Estimates for ideal, clean interfaces

According to ML-r2SCAN+rVV10, Ni3P(110) (I-4)/Sr2Ru3O10(100) (C2/m) has a work of separation of 1.33 J/m^2.
According to ML-r2SCAN+rVV10, Y(0001) deposited on CaWO4(001) (scheelite type) (remark: this method failed a lab check: a work of adhesion's change between two substrates) has a work of separation of 1.75 J/m^2.
At the ML-r2SCAN+rVV10 level, TaN(10-11) (P-62m)/GdScO3(100) (Pnma) (remark: this method failed a lab check: work of separation) shows a work of separation of 2.45 J/m^2.
According to ML-r2SCAN+rVV10, FeNi3(100) (Pm-3m)/Ge(100) (Fd-3m) (remark: this method failed a lab check: work of separation) has a work of separation of 3.02 J/m^2.
At the ML-r2SCAN+rVV10 level, ZrRh3(111) (Pm-3m)/NdMg2(111) (Fd-3m) shows a work of separation of 3.24 J/m^2.
According to ML-r2SCAN+rVV10, P63/mmc Re(0001) on Ia-3 AgSbF6(110) (remark: this method failed a lab check: work of separation) has a work of separation of 1.23 J/m^2.
At the ML-r2SCAN+rVV10 level, TiRu(110) (Pm-3m)/In(001) (I4/mmm) shows a work of separation of 2.74 J/m^2.
According to ML-r2SCAN+rVV10, CuAlS2(101) (I-42d)/CdSnAs2(110) (I-42d) has a work of separation of 0.72 J/m^2.
According to ML-r2SCAN+rVV10, Fm-3m Ir(111) on Pm-3m ScPt(110) has a work of separation of 4.12 J/m^2.
According to ML-r2SCAN+rVV10, Sr2GeSe4(010) (Ama2)/MgWO4(110) (P2/c) has a work of separation of 0.68 J/m^2.
According to ML-r2SCAN+rVV10, Ir(001) on CeO2(110) (fluorite structure) (remark: this method failed a lab check: a work of adhesion's change between two substrates) has a work of separation of 2.07 J/m^2.
According to ML-r2SCAN+rVV10, Nb6C5(110) (C2/m)/NiS(11-20) (R3m) has a work of separation of 2.76 J/m^2.
At the ML-r2SCAN+rVV10 level, Bi2Se3(0001) (R-3m)/LaSeF(0001) (P63/mmc) shows a work of separation of 0.34 J/m^2.
According to ML-r2SCAN+rVV10, BaHfN2(001) (P4/nmm)/LaSF(101) (P4/nmm) has a work of separation of 0.73 J/m^2.
At the ML-r2SCAN+rVV10 level, TaMoN(001) (P4/nmm)/SiB3(100) (Imma) (remark: this method failed a lab check: work of separation) shows a work of separation of 2.72 J/m^2.
According to ML-r2SCAN+rVV10, Mo3B2(100) (P4/mbm)/ZnAl2Te4(100) (I-4) (remark: this method failed a lab check: work of separation) has a work of separation of 1.87 J/m^2.
According to ML-r2SCAN+rVV10, HoRh(110) (Pm-3m)/Na2S(110) (Fm-3m) (remark: this method failed a lab check: work of separation) has a work of separation of 1.25 J/m^2.
At the ML-r2SCAN+rVV10 level, Pt3Ge(101) (I4/mcm)/Dy(10-11) (P63/mmc) shows a work of separation of 4.04 J/m^2.
According to ML-r2SCAN+rVV10, CoAl(110) on Ca-ended CaTiO3(010) (orthorhombic perovskite structure) (remark: this method failed a lab check: a work of adhesion's change between two substrates) has a work of separation of 0.94 J/m^2.
At the ML-r2SCAN+rVV10 level, SrZnF4(101) (I41/a)/CdSe(110) (F-43m) shows a work of separation of 0.77 J/m^2.
At the ML-r2SCAN+rVV10 level, NbSe2(0001) (P63/mmc)/Ir(110) (Fm-3m) shows a work of separation of 2.1 J/m^2.
At the ML-r2SCAN+rVV10 level, Li(110) (Im-3m)/Lu2WO6(001) (P2/c) (remark: this method failed a lab check: work of separation) shows a work of separation of 1.9 J/m^2.
At the ML-r2SCAN+rVV10 level, I4/mmm In(110) on Pnma Cr3C(001) shows a work of separation of 3.06 J/m^2.
According to ML-r2SCAN+rVV10, ZrMo2(110) (Fd-3m)/RuO2(100) (P42/mnm) has a work of separation of 5.74 J/m^2.
According to ML-r2SCAN+rVV10, Ir(001) deposited on CaTiO3(001) (orthorhombic perovskite type) (remark: this method failed a lab check: a work of adhesion's change between two substrates) has a work of separation of 1.54 J/m^2.
At the ML-r2SCAN+rVV10 level, YZn(100) (Pm-3m)/Pd3Te2(010) (Cmcm) shows a work of separation of 3.37 J/m^2.
According to ML-r2SCAN+rVV10, Ru(0001) deposited on Nb2C(01−12) (anti-CdI2 type) (remark: this method has passed no lab check, and failed one on pairs that react) has a work of separation of 4.32 J/m^2.
According to ML-r2SCAN+rVV10, HfB12(110) (Fm-3m)/Cu2O(110) (Pn-3m) (remark: this method failed a lab check: work of separation) has a work of separation of 2.66 J/m^2.
At the ML-r2SCAN+rVV10 level, Fm-3m Co(100) on C2/m CuAl(001) shows a work of separation of 3.49 J/m^2.
According to ML-r2SCAN+rVV10, BaMgF4(010) (Cmc21)/GdScO3(001) (Pnma) has a work of separation of 1.27 J/m^2.
At the ML-r2SCAN+rVV10 level, Mo3Ga(100) (Pm-3n)/Mo3Al2C(100) (P4132) shows a work of separation of 5.05 J/m^2.
According to ML-r2SCAN+rVV10, I41/amd Mo2N(001) on Pm-3m RbGeI3(100) (remark: this method failed a lab check: work of separation) has a work of separation of 1.36 J/m^2.